* TiC(100) covered by YPd3(100): ML-r2SCAN+rVV10 (remark: this method failed a lab check) work of separation 2.8 J/m²
* P6/mmm BaAg5(10-10) on I4/m Nb21S8(110): ML-r2SCAN+rVV10 (remark: this method failed a lab check) work of separation 2.5 J/m²
* CuAl2(211) covered by Bi(01-12): ML-r2SCAN+rVV10 (remark: this method failed a lab check) work of separation 1.1 J/m²
* ScSb(100) covered by Y5Si3(0001): ML-r2SCAN+rVV10 (remark: this method failed a lab check) work of separation 1.5 J/m²
* KPrO2(10-14) covered by TiN(100): ML-r2SCAN+rVV10 (remark: this method failed a lab check) work of separation 0.9 J/m²
* TlBiTe2(01-12) covered by cubic CdS(110): ML-r2SCAN+rVV10 (remark: this method failed a lab check) work of separation 0.4 J/m²
* orthorhombic CsPbBr3(010) covered by Ir(110): ML-r2SCAN+rVV10 (remark: this method failed a lab check) work of separation 1.4 J/m²
* GaAs(111)A covered by Cu3NbSe4(100), coincidence cell 2: ML-r2SCAN+rVV10 (remark: this method failed a lab check) work of separation 0.8 J/m²